# Machine-learning estimates for known or invented materials

interface of Ag<sub>0.5</sub>K<sub>0.5</sub>NbO<sub>3</sub> with BaTiO<sub>3</sub> on a (001) SrZr<sub>0.5</sub>Ti<sub>0.5</sub>O<sub>3</sub> substrate | an ML model of a dielectric-dependent hybrid + SOC (remark: this method failed a lab check) | conduction band offset ΔE<sub>c</sub> (positive if lower in K<sub>0.5</sub>Ag<sub>0.5</sub>NbO<sub>3</sub>) 0.40 eV